Estimates from a network trained on simulations for known or invented materials (not first-principles results)

formula  space group  system  functional  remark  result
junction between In₀.₃₇₅Al₀.₃₇₅Ga₀.₂₅As and GaP₀.₁₂₅Sb₀.₈₇₅ on GaSb(001)  -  -  ML-HSE06 with spin–orbit coupling  this method failed a lab check  electron barrier from In₀.₃₇₅Al₀.₃₇₅Ga₀.₂₅As into GaP₀.₁₂₅Sb₀.₈₇₅ 0.3 eV
Bi1 Mo1 O8 Ru1 Sr1  P2₁/c, no. 14  -  ML-r²SCAN+U  -  formation energy per atom -1.9 eV atom⁻¹
(100) Cu1 Ga4 Y1 surface  Cmcm, no. 63  -  ML-RPBE  -  RPBE ΔE_ads(*N) -0.2 eV
cubic BN(100)/BaTe₃(001) stack  -  -  ML-r²SCAN+rVV10 with HSE06 band edges  -  hole barrier from BN into BaTe₃ -1.7 eV
CsSc4P2Te3  P-6m2  -  ML-r²SCAN+rVV10  -  formation energy per atom -1.5 eV atom⁻¹
crystalline IrMoC₂ gate electrode on amorphous ZrO₂  -  -  ML-r2SCAN  a learned potential made the glass  unrelaxed W_sep 1.7 J m-2
(100) N7 O1 Ti8 surface  Fm3̄m, no. 225  -  ML-r2SCAN  -  CO adsorption energy (r2SCAN) -1.1 eV
Cs1 Ga1 In2 N4  P1̄, no. 2  -  ML-HSE06 with spin-orbit coupling where it matters, averaged at 300 K, over all directions  -  ⟨mh*⟩ (HSE06) 1.7 m_e
lanthanum orthotellurate (La₂TeO₆)  P2₁2₁2₁, no. 19  (001)-oriented surface, from the bulk band edges  ML-HSE06  -  VBM depth below vacuum 6.5 eV
Ca3 Ga4 Y1  P4/mmm, no. 123  -  ML-r2SCAN  -  incompressibility 47 GPa
HfTi6Sn6  P6/mmm  (10-11) surface  ML-r2SCAN  -  vacuum work function 4.3 eV
Sn4Sb  C2/m  -  ML-r2SCAN  without LO-TO splitting  highest phonon wavenumber at q = 0 (without LO–TO splitting) 148 cm-1
B1 Be4 Li1 N4  Pmmn, no. 59  -  ML-r2SCAN  -  r2SCAN electronic dielectric constant 4.2
Cu₃TaS₄(110) with a Nb(110) overlayer  -  -  ML-r²SCAN+rVV10  this method failed a lab check  work of separation 2.5 J m-2
Sr6VC5  P63/mcm  -  ML-r2SCAN  without LO-TO splitting  highest phonon wavenumber at q = 0 (without LO–TO splitting) 1380 cm-1
La1 N3 O3 Sr1 Ta2  P1, no. 1  -  ML-r²SCAN+rVV10  -  CBM effective mass 0.6 m_e
Fe1 Mg1 O5 P1  Pnma, no. 62  -  ML-r²SCAN+U  without LO-TO splitting  highest phonon wavenumber at q = 0 (without LO–TO splitting) 1142 cm-1
melt-quenched amorphous tin tantalum zinc oxide (Ta/(Sn+Ta+Zn) = 0.33, Zn/(Sn+Ta+Zn) = 0.31)  -  -  ML-r²SCAN+rVV10  a learned potential made the glass  elastic modulus 108 GPa
Ce1 O13 P1 Ra3 Se3  R3m, no. 160  -  ML-r²SCAN+U  -  estimated band gap 1.8 eV
melt-quenched amorphous Si-Hf-Zr-O (cation ratio Si:Hf:Zr = 55:32:13)  -  -  ML-r²SCAN with HSE06's shift  a learned potential made the glass; this method failed a lab check  estimated optical band gap Eg from the Tauc plot 5.8 eV
Mg5 Ni3 O8  R3̄m, no. 166  -  ML-r2SCAN  without LO-TO splitting  highest phonon wavenumber at q = 0 (without LO–TO splitting) 589 cm-1
junction between LaScO₃ and BaZr₀.₇₅Hf₀.₂₅O₃ on KTaO₃(001)  -  -  an ML model of a dielectric-dependent hybrid with spin–orbit coupling  this method failed a lab check  electron barrier from LaScO₃ into BaZr₀.₇₅Hf₀.₂₅O₃ -1.4 eV
P4/nmm SrTiN2(001) on Fd-3m Si(100), fit 4  -  -  ML-r²SCAN+rVV10 with HSE06 band edges  -  hole barrier from SrTiN₂ into Si -0.9 eV
Mo1 P4 Si2  R3m, no. 160  T = 300 K  ML-r2SCAN  -  monoisotopic lattice thermal conductivity 70 W m-1 K-1
Y5ScAl3  P63/mcm  -  ML-r2SCAN  -  formation energy per atom -0.3 eV atom⁻¹
Ni1 O3 Sn1  R3̄c, no. 167  -  ML-r2SCAN  -  shear modulus μ 91 GPa
(011) Al2 S2 Te2 Zn1 surface  Pm, no. 6  -  ML-r2SCAN  -  surface energy γ 0.4 J m-2
InSi2Sb  I-42d  (001) surface  ML-r²SCAN+rVV10  -  surface energy γ 0.9 J m-2
melt-quenched amorphous SiZrON (32.7 at.% Si, 2.1 at.% Zr, 56.8 at.% O and 8.5 at.% N)  -  -  ML-r2SCAN  a learned potential made the glass  dielectric constant κ (static) 4.8
TaMoN on 6H-SiC(0001)  -  -  ML-r²SCAN with HSE06 band edges  this method failed a lab check  Ec − EF at the interface 0.9 eV
junction between In₀.₈₁₂₅Ga₀.₁₈₇₅As and Hg₀.₃₇₅Mg₀.₆₂₅Se on GaAs₀.₃₁₂₅Sb₀.₆₈₇₅(001)  -  -  ML-HSE06 with spin–orbit coupling  this method failed a lab check  hole barrier from In₀.₈₁₂₅Ga₀.₁₈₇₅As into Hg₀.₃₇₅Mg₀.₆₂₅Se 0.9 eV
melt-quenched amorphous Ge-Ba-As (31 at.% Ba and 16 at.% As, balance Ge)  -  -  ML-r²SCAN+rVV10  a learned potential made the glass  elastic modulus 38 GPa